Output of a DFT surrogate (not calculations).

* Rh(111)/O-terminated PtCoO2(01−11): ML-r2SCAN+rVV10 (remark: this method failed a lab check) W_sep 2.67 J m-2
* Cr(110) on NaTaO3(120) (orthorhombic perovskite structure): ML-r2SCAN+rVV10 (remark: this method failed a lab check) W_sep 1.66 J m-2
* Sr(111)/S-terminated Ti2SC(0001): ML-r2SCAN+rVV10 (remark: this method failed a lab check) W_sep 2.27 J m-2
* CuPd(110)/LiF(001): ML-r2SCAN+rVV10 (remark: this method failed a lab check) W_sep 0.46 J m-2
* Tl(0001) on MgB2(10−11) (aluminium diboride structure): ML-r2SCAN+rVV10 (remark: this method failed a lab check) W_sep 1.22 J m-2
* K(110)/LaPO4(001): ML-r2SCAN+rVV10 (remark: this method failed a lab check) W_sep 0.46 J m-2
* TiN(001)/TaB(101): ML-r2SCAN+rVV10 (remark: this method failed a lab check) W_sep 2.51 J m-2
* Cr(110)/O-terminated PtCoO2(01−11): ML-r2SCAN+rVV10 (remark: this method failed a lab check) W_sep 3.65 J m-2
* Al(001) on YF3(010) (β-YF3 structure): ML-r2SCAN+rVV10 (remark: this method failed a lab check) W_sep 0.23 J m-2
* Ca(001)/KCl(110): ML-r2SCAN+rVV10 (remark: this method failed a lab check) W_sep 0.33 J m-2
* Mo(110)/B-terminated NbB2(0001): ML-r2SCAN+rVV10 (remark: this method failed a lab check) W_sep 5.53 J m-2
* Ta(110)/MoC(10−11): ML-r2SCAN+rVV10 (remark: this method failed a lab check) W_sep 4.72 J m-2